Values estimated by a neural network for materials that may not exist (not first-principles results).

cubic Fe(100)/trigonal MgBe2N2(10-11) junction
functional: ML-r2SCAN+rVV10
remark: this method failed a lab check
W_sep: 1.56 J/m^2

P63/mmc Pm(0001) on P63/mmc WSe2(0001)
functional: ML-r2SCAN+rVV10
remark: this method failed a lab check
W_sep: 1.21 J/m^2

cubic SrTiO3(100)/tetragonal GeO2(110) junction
functional: ML-r2SCAN+rVV10
remark: this method failed a lab check
W_sep: 1.23 J/m^2

rhombohedral RbSmO2(0001)/rhombohedral Ba3Nb2O8(0001) junction
functional: ML-r2SCAN+rVV10
remark: this method failed a lab check
W_sep: 0.80 J/m^2

orthorhombic Zn2SnO4(010) [spinel (110)]/cubic GaSb(100) junction
functional: ML-r2SCAN+rVV10
remark: this method failed a lab check
W_sep: 1.80 J/m^2

monoclinic Nb6C5(021)/hexagonal MoTe2(0001) junction
functional: ML-r2SCAN+rVV10
remark: this method failed a lab check
W_sep: 1.16 J/m^2

4H SiC(11-20)/cubic ZnS(100) junction
functional: ML-r2SCAN+rVV10
remark: this method failed a lab check
W_sep: 1.70 J/m^2

bcc Li(110)/orthorhombic Hf3AlN(010) junction
functional: ML-r2SCAN+rVV10
remark: this method failed a lab check
W_sep: 2.20 J/m^2